Surrogate-model predictions for real and hypothetical materials.

Task: estimate the ML-r2SCAN+U result for Cu6 Ni3 O18 Pt1 Rh1 (space group No. 187).
Answer: formation energy -0.69 eV atom⁻¹

Q: What does ML-r2SCAN give for Ba2PaP3 (space group C2/m)?
A: The me* is 0.54 mₑ.

Q: What does ML-HSE06 give for In1 O6 Ra2 Ta1 (space group No. 225)?
A: The ion-clamped dielectric constant is 4.20.

Task: estimate the ML-r2SCAN result for the (10-3) face of Cl2 O5 (space group No. 14).
Answer: surface energy σ 0.03 J m⁻²

Task: estimate the ML-r2SCAN+rVV10 result for gold (111)/yttrium orthovanadate (110) (remark: this method failed a lab check).
Answer: W_sep 0.49 J m⁻²

Task: estimate the ML-r2SCAN+rVV10 with HSE06 band edges result for P4/nmm SrTiN2 (001) with an I4/mmm Ba2HfS4 (001) overlayer.
Answer: valence band lineup (Ba2HfS4 measured from SrTiN2) -1.05 eV

Q: What does ML-r2SCAN give for La1 Pd1 Sb2 Si1 (space group No. 15)?
A: The K0 is 79 GPa.

Q: What does ML-r2SCAN+rVV10 give for a-Ga0.76Sc0.18Zr0.06OxNy (N/(N+O) = 0.22) (remark: a learned potential made the glass)?
A: The Young's modulus is 125 GPa.

Q: What does ML-HSE06 give for a hydrogen interstitial (H_{i}) in Au1 Bi1 O2 (space group No. 194) (remark: further charges may be stable)?
A: The charge-state transition level (0/+) referenced to the VBM is 1.41 eV.

Task: estimate the ML-r2SCAN+rVV10 result for a-As7Ge24S62Sb7 (remark: a learned potential made the glass).
Answer: mass density 3.07 g cm⁻³

Q: What does ML-r2SCAN give for La12 Sn3 Zn1 (space group No. 21)?
A: The modulus of rigidity is 19.3 GPa.

Task: estimate the ML-HSE06 result for Co1 Mn2 N4 Ru1 (space group No. 12).
Answer: predicted bandgap 0.00 eV